Machine-learning estimates, not calculations

ML-estimated HSE06 gives Ru substituting for C paired with substitutional Sn on the Si sublattice in 4H-SiC a binding energy (positive if they attract) (Fermi level at the valence band's top) of 0.05 eV.
surrogate r2SCAN predicts that As atom at an interstitial site in the +1 charge state in Al2O3 (C2/m) (θ-phase) has a rate-limiting migration barrier of 0.47 eV.
ML-HSE06 predicts that substitutional Ga on the Hf site paired with substitutional Ag on the Hf site at nearest-neighbour distance in Hf0.5Zr0.5O2 in hafnia's polar orthorhombic form, with Hf and Zr in alternate (001) planes (remark: shallow levels aren't counted) has a ε(-1/-2) above the valence band maximum of 1.2 eV.
ML-predicted HSE06 gives an extra, interstitial nitrogen atom beside a Nb_Al substitution in wurtzite AlN a binding energy (positive if they attract) (Nb_Al(+2) + N_i(0) → Nb_Al–N_i(+2)) of 0.8 eV.
ML-HSE06 gives Se migration by the interstitial mechanism in GaN (P63mc) (wurtzite, charge 0) a migration barrier of 1.34 eV.
ML-estimated HSE06 gives In on Sc's site next to Nb on Sc's site in cubic Sc2O3 (Ia-3) (remark: shallow levels aren't counted) a ε(+1/0) above the valence band maximum of 4.25 eV.
estimated HSE06 gives a single Sn atom replacing Si directly beside the Lu-on-Si substitution in α-quartz SiO2 (remark: shallow levels aren't counted) a transition level above valence band (+1/0) of 0.92 eV.
estimated HSE06 gives a complex of K replacing a B atom and an Y atom occupying a B site in hexagonal BN a E_B (neutral) of 1.94 eV.
ML-HSE06 predicts that a nearest-neighbor pair of scandium replacing an indium atom and substitutional silver on the indium sublattice in cubic In2O3 (remark: shallow levels aren't counted) has a transition level for -1/-2 relative to the VBM of 1.54 eV.
estimated HSE06 gives substitutional Mg on the Ge sublattice beside Fe on the Ge site in α-quartz GeO2 (P3121) (remark: shallow levels aren't counted) a -2/-3 ionization level above the VBM of 4.99 eV.
estimated HSE06 predicts that a single Li interstitial adjacent to interstitial Cr in hexagonal La2O3 (remark: shallow levels aren't counted) has a transition level above valence band (+1/0) of 4.6 eV.
surrogate HSE06 gives the Ge_Ga substitutional defect adjacent to substitutional Si on the O site in monoclinic Ga2O3 a binding energy of the +3 complex of -0.42 eV.